Predictions of a model fitted to DFT for known or invented materials (not simulated directly).

When a-Ta0.53W0.47O2.73 is calculated with ML-r2SCAN+rVV10 (remark: a learned potential made the glass), the E-modulus is 56 GPa.
We ran ML-r2SCAN+rVV10 on the (0001) surface of Rb3Bi2I6Br3 [P-3m1] and found that its surface energy σ is 0.1 J/m^2.
We ran ML-r2SCAN+rVV10 on cubic ZnS(100) on an InGaN2(010) [wurtzite (10-10)] substrate (remark: this method failed a lab check) and found that its work of separation per unit area is 1.6 J/m^2.
We ran ML-r2SCAN on Ca3Ni4Zr4 [Immm] and found that its intraband plasma frequency is 2.7 eV.
We ran ML-HSE06 on K3NiS4 [P-43m] and found that its estimated band gap is 1.3 eV.
When KAgGeF6 [P312] is calculated with ML-r2SCAN and r2SCAN+rVV10, the high-frequency dielectric constant is 2.0.
We ran ML-r2SCAN+rVV10 on Nb6C5(110) on a tetragonal MoO2(100) substrate (remark: this method failed a lab check) and found that its work of separation per unit area is 2.7 J/m^2.
When Cd0.1875Mg0.8125S0.6875Se0.3125/Ge, coherently strained to (001)-oriented Si0.25Sn0.75 is calculated with ML-HSE06+SOC (remark: this method failed a lab check), the valence band discontinuity ΔE_v (positive if higher in Cd0.1875Mg0.8125S0.6875Se0.3125) is -2.3 eV.
We ran ML-HSE06+SOC on ZnCdSe (Zn content 18.75%)/In0.25Al0.75P0.5Sb0.5, coherently strained to (001)-oriented InP (remark: this method failed a lab check) and found that its conduction band discontinuity ΔE_c (positive if higher in In0.25Al0.75P0.5Sb0.5) is 0.9 eV.
We ran ML-r2SCAN+rVV10 on single-layer PbI2 in contact with VSe2 and found that its energy per unit area to separate the interface into unrelaxed slabs is 0.2 J/m^2.
When ZrRu on top of Si(111), with Li segregated at the interface is calculated with ML-r2SCAN with HSE06 band edges (remark: this method failed a lab check), the n-SBH is 0.4 eV.
We ran ML-r2SCAN on AuIn2 on ZnO(000-1) and found that its interface energy E_int is 1.0 J/m^2.
We ran ML-r2SCAN+rVV10 with HSE06 band edges on a hexagonal CuI(10-10)/InP(100) stack, fit 2 and found that its valence band discontinuity ΔE_v (positive if higher in CuI) is 0.3 eV.
When Sc2Zr3N4 [R-3m] is calculated with ML-HSE06, the estimated band gap is 0.0 eV.
We ran ML-r2SCAN on Pu3Sb13AuO40 [Im-3] and found that its estimated band gap is 1.0 eV.
We ran ML-r2SCAN with HSE06's shift on a-In0.52Se0.26Sb0.22 (remark: a learned potential made the glass; this method failed a lab check) and found that its estimated Tauc-plot optical bandgap is 0.3 eV.
We ran ML-r2SCAN with HSE06 band edges on Fe2P on top of SiGe(110) (remark: this method failed a lab check) and found that its n-SBH is 0.6 eV.
When K2MgF4(103) [I4/mmm] is calculated with ML-r2SCAN, the ionization energy is 7.2 eV.
When Zn migration by the interstitial mechanism in ZnSnP2 [I-42d] (charge: 2, path: the easiest) is calculated with ML-HSE06 on a learned potential's paths, the diffusion energy barrier is 0.6 eV.
We ran ML-r2SCAN on Ti2SiC3 [R3m] and found that its estimated band gap is 0.0 eV.
When a-Se0.74Ge0.26 is calculated with ML-r2SCAN+D3 (remark: a learned potential made the glass), the estimated bandgap without tail states is 1.8 eV.
When the (10-10) surface of Tm10Ca3Sb3 [P-62m] is calculated with ML-r2SCAN+rVV10, the surface energy σ is 1.0 J/m^2.
When CoPd2TlH(111) [Pmmm] is calculated with ML-r2SCAN, the adsorption energy E_ads of S at the r2SCAN level is -1.4 eV.
When PdTe on top of GaN(000-1) is calculated with ML-r2SCAN, the interface energy E_int is 1.4 J/m^2.
When Li2CuVS4 [I-42m] is calculated with ML-HSEsol, the high-frequency dielectric constant is 5.7.
We ran ML-r2SCAN on largely disordered Y3Mo on top of amorphous SiO2 (remark: a learned potential made the glass) and found that its work per unit area to separate the interface without relaxation is 3.8 J/m^2.
When Ni8As3Se9O28 [Aea2] (at a temperature of 300 K) is calculated with ML-r2SCAN+U, the isotopically pure lattice thermal conductivity is 2.5 W m-1 K-1.
We ran ML-r2SCAN+rVV10 on KNi2Se3 [P-3m1] and found that its conduction-band effective mass is 0.5 m₀.
When afwillite (Ca3Si2O6(OH)2·2H2O) is calculated with ML-HSE06, the high-frequency dielectric constant is 2.6.
When Mg3CdSe4 [I-42m] is calculated with ML-r2SCAN+rVV10, the bulk modulus is 52 GPa.
When Ca2(Se2O5)(SeO3) [P-1] is calculated with ML-r2SCAN, the estimated band gap is 3.9 eV.
We ran ML-r2SCAN+rVV10 on PrH2(111) on a cubic GaN(111)B substrate, fit 3 (remark: this method failed a lab check) and found that its work of separation per unit area is 2.8 J/m^2.